Properties predicted by machine learning for known or invented materials (not simulated directly).

ML-r²SCAN run on O4 Sn2 Zr1 (P2₁/c, no. 14), at 300 kelvin finished: four-phonon scattering as a percentage of all scattering of heat-carrying phonons = 6.7
ML-r²SCAN run on Ba12 Cr1 Ti3 Zr16 (P1, no. 1) finished: electronic DOS g(E_F) = 0.84 per eV per atom
ML-r2SCAN+rVV10 run on O1 Se3 Sn3 (Cmcm, no. 63) finished: density = 6.09 g cm⁻³
ML-r²SCAN run on Y2Mg2In2Ga4Au3 (P2/c) finished: imaginary part of the interband dielectric function at 5 eV = 5.23
ML-r²SCAN run on Ag2 Ca2 Mg1 (Immm, no. 71) finished: P-wave velocity V_P = 3.90 km s⁻¹
ML-r2SCAN+U+rVV10 run on Cl4 Mg1 Rb2(121) surface (Pnma, no. 62) finished: direction-averaged surface stress (tensile positive) = 0.03 N/m
ML-r²SCAN run on Co1 Cu1 La1 (Imma, no. 74) finished: largest spin magnetic moment in an atom-centered sphere = 1.49 Bohr magnetons
ML-r²SCAN run on Au3 Mn1 Zn5 (P6₃/mcm, no. 193) finished: cohesive energy of the solid = 2.51 eV/atom
ML-r²SCAN run on In1 Mn2 V3(110) surface (P4/mmm, no. 123) finished: direction-averaged surface stress (tensile positive) = 0.84 N/m
ML-HSE06 run on Cl2 Cu2 Fr1 I1 (P2₁/m, no. 11) finished: refractive index = 1.86
ML-r²SCAN run on La6 O26 Sr21 (Imm2, no. 44) finished: C66 = 54.5 GPa
ML-r²SCAN run on Au4 In1 Zn2 (R-3m, no. 166) finished: reflectance at 650 nm = 83.3 %
ML-r²SCAN run on Na3Sc2(BO3)3 (Pmm2) finished: Debye temperature from the mean phonon frequency = 923 K
ML-r²SCAN run on Ba1 O6 Pa1 Ta1 (P-31c, no. 163), neutral Ba vacancy, Ba-rich finished: change in net magnetic moment = 0.28 Bohr magnetons
ML-r2SCAN+rVV10 run on RhSbSe3 (Pnma) finished: C33 = 75 GPa
ML-r²SCAN run on Mo4 N14 Sc1 (P4₁2₁2, no. 92) finished: C44 = 38.0 GPa